Within ML-r²SCAN, a pair of Si_Y and Y_Si antisite defects in YScSi2Se2 (Pnma) (charge: 0) is found to have a defect formation energy E_form of a closely spaced antisite pair of 4.03 eV. Within ML-r²SCAN, Sr8In16Ag9Bi4Sb3 (I-42d) is found to have a formation energy from the elements of -0.45 eV/atom. Within ML-r²SCAN+rVV10 with HSE06 band edges, Fm-3m Ag(100) deposited on P-3m1 MgBe2N2(10-11) (remark: this method failed a lab check) is found to have a φBn of 3.76 eV. Within ML-r²SCAN+rVV10, a Pb(111)/Y2SiO5(−111) stack (remark: this method failed a lab check) is found to have an ideal work of separation of 0.55 J/m2. the Fm-3m NiSi2(110)/C2/m As2Te3(201) interface was studied in ML-r²SCAN+rVV10 (remark: this method failed a lab check), where its ideal work of separation equals 0.61 J/m2. Within ML-r²SCAN, a-SiO2/a-HfO2 (oxide layer: 75% Gd + 25% Ca) (remark: a learned potential made the glass; this method failed a lab check; the HfO2 is largely crystalline) is found to have a Vth change of -0.592 V. the Ga0.625In0.375As–Al0.25In0.75P heterointerface grown on InP(001) was studied in ML-HSE06 with spin–orbit coupling (remark: this method failed a lab check), where its valence band step from In0.75Al0.25P to In0.375Ga0.625As equals 0.53 eV. Within ML-r²SCAN+rVV10, a (100) slab of Ag2GeTe2S (Imm2) is found to have a work function of 5.18 eV. Within ML-r²SCAN+rVV10, a-GeSbSe (atomic ratio Ge:Sb:Se = 36:21:43) (remark: a learned potential made the glass) is found to have a formation energy E_f of -0.07 eV/atom. CaAg2SiF8 (P2/m) was studied in ML-r²SCAN, where its CBM effective mass equals 0.63 m0. Within ML-r²SCAN+rVV10, bilayer PI3 (remark: this method failed a lab check) is found to have a W_sep of 0.202 J/m2. The (211) surface of Li2SrSnS4 (I-42m) (from the bulk band edges) was studied in ML-r²SCAN, where its valence band maximum below the vacuum level equals 5.86 eV. Li2ZnB6Ru6 (Fmm2) was studied in ML-r²SCAN, where its plasma frequency equals 3.16 eV. Within ML-r²SCAN, Zr3Cu2Ge3 (Pn-3m) is found to have a bulk modulus B of 136 GPa. Within ML-r²SCAN+rVV10, a-TaBCN (atomic ratio Ta:B:C:N = 25:58:11:6, ρ = 1.777 g/cm³) (remark: a learned potential made the glass) is found to have a Young's modulus E of 192 GPa. F_{Pt} in GdPtF7 (P2_1/c) was studied in ML-DD-RSH-CAM (remark: further charges may be stable), where its donor level (+1/0) above Ev equals 2.43 eV.